Machine-learning estimates, not calculations

surrogate r2SCAN+rVV10 predicts that orthorhombic CrB(010) on top of stannite Cu2CdSnTe4(001) (remark: this method failed a lab check: work of separation) has an ideal work of separation (W_sep) of 2.3 J m⁻².
surrogate r2SCAN+rVV10 predicts that tetragonal YSi2(001) on top of rhombohedral KLaS2(10-11) (remark: this method failed a lab check: work of separation) has an ideal work of separation (W_sep) of 0.5 J m⁻².
surrogate r2SCAN+rVV10 gives Pd(001) in contact with Ta2O5(111) (B-type pentoxide structure) (remark: this method failed a lab check: a work of adhesion's change between two substrates) a separation work of 1.1 J m⁻².
surrogate r2SCAN+rVV10 gives cubic ZrC(100) on top of bcc Na(100) an ideal work of separation (W_sep) of 0.8 J m⁻².
surrogate r2SCAN+rVV10 predicts that orthorhombic LaRh(010) on top of NaCl-type NdSb(100) has an ideal work of separation (W_sep) of 1.2 J m⁻².
surrogate r2SCAN+rVV10 predicts that β-Mo2N(001) on top of orthorhombic BiTi8O7(010) has an ideal work of separation (W_sep) of 2.9 J m⁻².
surrogate r2SCAN+rVV10 predicts that cubic PtAl(100) on top of tetragonal K2PdCl4(001) (remark: this method failed a lab check: work of separation) has an ideal work of separation (W_sep) of 0.9 J m⁻².
surrogate r2SCAN+rVV10 gives hexagonal Ru(10-10) on top of pyrite-type RuSe2(100) (remark: this method failed a lab check: work of separation) an ideal work of separation (W_sep) of 2.8 J m⁻².